# Properties predicted by machine learning for possibly hypothetical materials (not calculations)

an ML model of a learned potential run on amorphous Si81Al14Mg5 oxide finished: specific mass = 2.3 g cm⁻³
an ML model of a learned potential run on amorphous Si67La21Al12 oxide finished: specific mass = 3.2 g cm⁻³
an ML model of a learned potential run on amorphous Sc–Ta–Si–Al–O (14.6 at.% Sc, 10.4 at.% Ta, 5.2 at.% Si, 4.5 at.% Al and 65.2 at.% O) finished: specific mass = 4.9 g cm⁻³
an ML model of a learned potential run on amorphous Si–Ti–La–O (23.7 at.% Si, 7.1 at.% Ti, 3 at.% La and 66.2 at.% O) finished: specific mass = 2.8 g cm⁻³